Machine-learning estimates, not calculations

Crystal & Functional & Remark & Result \\
\hline
CaCl$_{2}$(010) with a TiSe$_{2}$(0001) overlayer & ML-predicted r2SCAN+rVV10 & this method failed a lab check: work of separation & work of interfacial separation 0.18 J m-2 \\
Ag$_{2}$BaSnS$_{4}$(100) with a Nb$_{2}$GaC(0001) overlayer & ML-predicted r2SCAN+rVV10 & this method failed a lab check: work of separation & work of interfacial separation 2.84 J m-2 \\
Sc$_{2}$C(10$\bar{1}$0) with a CrB$_{4}$(101) overlayer & ML-predicted r2SCAN+rVV10 & - & work of interfacial separation 2.32 J m-2 \\
RbBr(110) with a KYS$_{2}$(10$\bar{1}$4) overlayer & ML-predicted r2SCAN+rVV10 & - & work of interfacial separation 0.33 J m-2 \\
Fm-3m Pd(110) on Fd-3m PrPt2(111) & ML-predicted r2SCAN+rVV10 & - & work of interfacial separation 4.07 J m-2 \\
Ru(10$\bar{1}$1) with a hexagonal Co(10$\bar{1}$1) overlayer & ML-predicted r2SCAN+rVV10 & - & work of interfacial separation 5.03 J m-2 \\
CuZn(110)/HfSiO$_{4}$(101) (zircon structure) interface & ML-predicted r2SCAN+rVV10 & this method failed a lab check: a work of adhesion's change between two substrates & work of separation (WoS) 1.16 J m-2 \\
ZnO(10$\bar{1}$0) with a VNi$_{3}$(101) overlayer & ML-predicted r2SCAN+rVV10 & this method failed a lab check: work of separation & work of interfacial separation 3.07 J m-2 \\